# Neural-network predictions (not calculations)

| Formula | Symmetry | Method | Effective mass of a hole (m*$_h$) [m₀] |
|---|---|---|---|
| K7Hg4TlTe4 | P-43m | ML-r2SCAN+rVV10 | 1.1 |
| manganese orthosilicate | Fddd, No. 70 | ML-r2SCAN+U | 4 |
| CuGaAl$_2$O$_5$ | P3m1, No. 156 | ML-HSE06+SOC | 5 |
| Na$_3$LiP$_4$Cl$_8$O$_8$ | P1, No. 1 | ML-DFT (r2SCAN) | 17 |
| RbGaAs$_2$O$_7$ | P$\bar{1}$, No. 2 | ML-DFT (r2SCAN) | 8 |
| Cu$_3$(OH)$_2$F$_4$ | P2$_1$/c, No. 14 | ML-DFT (r2SCAN) | 11 |
| Ba$_4$Ca$_2$Mg$_3$Bi$_3$Sb$_3$ | P2$_1$/c, No. 14 | ML-r2SCAN+rVV10 | 0.5 |
| Hf$_{14}$In$_{12}$Os$_2$C$_3$O$_{44}$ | P$\bar{1}$, No. 2 | ML-DFT (r2SCAN) | 12 |
| FrTlRuBr6 | P312 | ML-r2SCAN+rVV10 | 10 |
| Mo$_3$O$_4$S$_2$ | P3m1, No. 156 | ML-r2SCAN+rVV10 | 1.3 |
| monoclinic TiAlO4 | P2/c | ML-r2SCAN+U | 2.7 |
| Al$_3$InB$_2$P$_2$N$_4$ | P$\bar{1}$, No. 2 | ML-DFT (r2SCAN) | 0.9 |